In place of calculations or measurements, all entries below give a machine-learned model's estimate of what the named method would yield. Some random noise has been added.

Based on ML-estimated r2SCAN, the bulk-to-interface segregation energy for an interstitial vanadium atom at the junction of W and Si(100) (remark: an idealized interface) is estimated at -1.8 eV.
Based on ML-estimated r2SCAN, the segregation energy (negative when the best interface site is more stable than a site inside the semiconductor) for one N atom in place of a host Si atom at the buried interface of Ir-covered Si(111) (remark: an idealized interface) is estimated at about -2.0 eV.
The value we adopt for the ML-estimated r2SCAN bulk-to-interface transfer energy (dopant energy at the best interface site minus that in the semiconductor) of HfN on SiGe(110) with interstitial S at the interface (remark: an idealized interface) is -3.00 eV.
Modelling the S-on-Si substitution where NbPt2 (relaxed from COD 1523673) meets Si(111) (remark: an idealized interface) with ML-estimated r2SCAN, one finds that the segregation energy per dopant atom is about -1.8 eV.
The segregation energy (final minus initial energy as the dopant leaves the semiconductor interior for the best interface site) for Mg on the Ge sublattice at the interface of Hf5Ge3 (Mn5Si3 type) on Ge(111) (remark: an idealized interface), according to ML-estimated r2SCAN, is -1.4 eV.
For an interface between Eu and Si(100) containing an interstitial S atom (remark: an idealized interface), the solute segregation energy (energy with the dopant at its preferred interface site less that with it in the semiconductor) at the ML-estimated r2SCAN level of theory is -5.8 eV.
In this work, the segregation energy (negative when the best interface site is more stable than a site inside the semiconductor) for one Au atom in an interstitial position at the boundary between SiGe(100) and a film of TiSi (remark: an idealized interface) at the ML-estimated r2SCAN level is about -3.5 eV.
The ML-estimated r2SCAN data give the dopant segregation energy (best interface site relative to the semiconductor interior, negative if the interface is preferred) for the Os/Ge(110) heterointerface hosting a single vanadium interstitial (remark: an idealized interface) as -3.2 eV.
The ML-estimated r2SCAN result for the dopant segregation energy (positive if the dopant prefers the semiconductor interior to every interface site) of one F atom in an interstitial position at the interface that Si(100) forms with Pd2As (remark: an idealized interface) is -0.8 eV.
Checked the ML-estimated r2SCAN dopant segregation energy (positive if the dopant prefers the semiconductor interior to every interface site) for the Au_i defect sitting between the PdGa5 film and the Si(110) surface (remark: an idealized interface) and got about -2.8 eV.
For the B_Si substitutional defect at the plane of contact between HfRu and Si(100) (remark: an idealized interface), the ML-estimated r2SCAN interface segregation energy (referenced to the dopant inside the semiconductor, negative if the best interface site attracts it) is about -0.8 eV.
System: an interface between a-Y2O3 and Si(100) containing interstitial Sc (remark: an idealized interface; a learned potential made the glass); functional: ML-estimated r2SCAN; interfacial segregation energy (energy at the preferred interface site, taking the semiconductor interior as zero): -3.2 eV.
When the Zn_Si substitutional defect where CaPb3 meets Si(100) (remark: an idealized interface) is treated with ML-estimated r2SCAN, the solute segregation energy (energy with the dopant at its preferred interface site less that with it in the semiconductor) is about -1.8 eV.
Using ML-estimated r2SCAN, we find that the interfacial dopant segregation energy for one Cu atom in an interstitial position at the junction of a-Al0.6Si0.4O1.7 and Si(100) (remark: an idealized interface; a learned potential made the glass) is 0.2 eV.
